# Surrogate-model predictions for materials that may not exist

ML-r²SCAN+rVV10 predicts that LaLi2Bi2 [Cmcm] has a colour CIELAB (L*) of 72.4. ML-r²SCAN gives Y4Mg2C [I4/mmm] a colour CIELAB (L*) of 76.1. ML-r²SCAN gives Ba2PdInP2 [P-6m2] a colour CIELAB (L*) of 65.6. ML-r²SCAN gives Y2RuGa4In2 [I4/mmm] a colour CIELAB (L*) of 77.4. ML-r²SCAN predicts that Sc3V3Zn8Ni31 [F-43m] has a colour CIELAB (L*) of 83.9. ML-r²SCAN gives Pd3Cu [P4/mmm] a colour CIELAB (L*) of 85.2. ML-r²SCAN+rVV10 gives Mn4AlSe6S2 [Ima2] a colour CIELAB (L*) of 62.7. ML-r²SCAN predicts that SnNiSe2 [P63/mmc] has a colour CIELAB (L*) of 74.5. ML-r²SCAN gives Zr2Cu3Fe [P63/mmc] a colour CIELAB (L*) of 81.9. ML-r²SCAN gives CeAlSi [Pnma] a colour CIELAB (L*) of 76.1. ML-r²SCAN gives Zr2Pt2Mg [C2/c] a colour CIELAB (L*) of 77.7. ML-r²SCAN predicts that Ca2Si2NiAg6Pd [C2/m] has a colour CIELAB (L*) of 80.2.